ML estimates for known or invented materials:

When monoclinic InAgSe2S8 (#12) is calculated with ML-G0W0 with spin-orbit coupling, the predicted band gap is 1.62 eV.

We ran ML-HSEsol on tetragonal In2Ba4Te2Se5 (#127) and found that its static dielectric constant κ is 13.8.

We ran ML-r2SCAN+rVV10 on a Mo (110)/OsB2 (110) stack (remark: this method failed a lab check) and found that its interfacial cleavage energy is 5.01 J m⁻².

We ran ML-r2SCAN on monoclinic Ti4Ac2O11 (#15) and found that its enthalpy of formation is -3.52 eV/atom.